Approximate values from a learned model for possibly hypothetical materials (not calculations).

ML-HSE06 hybrid DFT predicts that orthorhombic FeN<sub>2</sub>O<sub>6</sub> [Pbca] has an estimated energy gap of 3.19 eV.
ML-HSE06 hybrid DFT predicts that monoclinic Ag<sub>4</sub>F<sub>10</sub>HMo<sub>2</sub>O [C2] has an estimated energy gap of 1.67 eV.
ML-HSE06 hybrid DFT gives triclinic Fe<sub>2</sub>K<sub>2</sub>Li<sub>4</sub>Se<sub>12</sub>Sn<sub>3</sub>Ti [P-1] an estimated energy gap of 1.49 eV.
ML-G0W0 with spin-orbit coupling gives Ga2SiSe [Pmn21] an estimated energy gap of 1.58 eV.
an ML model of an optimally tuned hybrid with spin-orbit coupling gives orthorhombic HfPb<sub>2</sub>O<sub>6</sub> (hafnium lead oxide) [Cmc2<sub>1</sub>] an estimated energy gap of 1.94 eV.
ML-HSE06 hybrid DFT predicts that monoclinic BaSn<sub>2</sub>Cl<sub>6</sub> (barium tin chloride) [C2/m] has an estimated energy gap of 3.96 eV.
ML-HSE06 hybrid DFT predicts that orthorhombic AsIn<sub>3</sub>O<sub>3</sub> [Pmn2<sub>1</sub>] has an estimated energy gap of 0.29 eV.
ML-HSE06 hybrid DFT gives triclinic CaMnBiI (calcium manganese bismuth iodide) [P-1] an estimated energy gap of 1.51 eV.